Approximate values: calculated results with some random noise added.

Property: E_c − ε(+/0); system: Ti replacing Hf in HfSiO4 (I4_1/amd, #141); approximate DFT-HSE06 value: about 6.90 eV.
What does approximate DFT-HSE06 give for the E_c − ε(-/2-) of a pair made of vanadium replacing Si and a native C interstitial in 4H-SiC (P6_3mc, #186) (remark: at or just beyond a band edge in HSE06)? about -0.19 eV.
The approximate DFT-HSE06 number for the E_c − ε(2+/+) of the Ga–Y complex (Ga_Hf–Y_Zr) in ordered Hf0.5Zr0.5O2 (Pc, #7, ordered alloy structure) (remark: the host may rearrange around Ga_Hf–Y_Zr(+2); the host may rearrange around Ga_Hf–Y_Zr(+1)) is 4.86 eV.
Based on approximate DFT-HSE06, the E_c − ε(+/0) for F on S's site next to a vacancy of S in 2H-MoS2 (P63/mmc) (remark: F_S–v_S(+1) has its parts in two layers) is estimated at 1.54 eV.
In the case of F on O's site next to a vacancy of Si in ZrSiO4 (I41/amd) (remark: F_O–v_Si can rearrange into a lower defect), the E_c − ε(0/3-) from approximate DFT-HSE06 is 3.87 eV.
Evaluating the E_c − ε(2+/0) for the Sn–vacancy complex (Sn_In–v_As) in CuAu-I ordered In0.5Ga0.5As (P-4m2, #115, ordered alloy structure) with approximate DFT-HSE06 gives 0.2 eV.
